AuAl₂(111)/1L-SnSe junction; ML-r2SCAN+rVV10 with HSE06 band edges (remark: this method failed a lab check); Schottky barrier height for electrons: 0.7 eV
Zn(0001)/1L-Bi₂Te₃ junction; ML-r2SCAN+rVV10 with HSE06 band edges (remark: this method failed a lab check); Schottky barrier height for electrons: -0.7 eV
CoSi₂(111)/1L-WSSe (S side down) junction; ML-r2SCAN+rVV10 with HSE06 band edges (remark: this method failed a lab check); Schottky barrier height for electrons: 1.1 eV
monolayer MoSi2N4 on TaS2; ML-r2SCAN+rVV10 with HSE06 band edges (remark: this method failed a lab check); Schottky barrier height for electrons: 2.0 eV
Ru(112̄0)/1L-MoSSe (Se side down) junction; ML-r2SCAN+rVV10 with HSE06 band edges (remark: this method failed a lab check); Schottky barrier height for electrons: 1.0 eV
Pb(110)/1L-MoSSe (S side down) junction; ML-r2SCAN+rVV10 with HSE06 band edges (remark: this method failed a lab check); Schottky barrier height for electrons: 0.2 eV
Ni(100)/1L-ZrS₂ junction; ML-r2SCAN+rVV10 with HSE06 band edges (remark: this method failed a lab check); Schottky barrier height for electrons: 0.5 eV
Al(100)/1L-HfSe₂ junction; ML-r2SCAN+rVV10 with HSE06 band edges (remark: this method failed a lab check); Schottky barrier height for electrons: 0.3 eV
HfSiS/1L-BiOCl junction; ML-r2SCAN+rVV10 with HSE06 band edges (remark: this method failed a lab check); Schottky barrier height for electrons: 0.1 eV
monolayer arsenene on NiSi2(111); ML-r2SCAN+rVV10 with HSE06 band edges (remark: this method failed a lab check); Schottky barrier height for electrons: 0.8 eV
Rh(100)/1L-SnO junction; ML-r2SCAN+rVV10 with HSE06 band edges (remark: this method failed a lab check); Schottky barrier height for electrons: 2.1 eV
Ti(101̄1)/1L-h-BN junction; ML-r2SCAN+rVV10 with HSE06 band edges (remark: this method failed a lab check); Schottky barrier height for electrons: 1.9 eV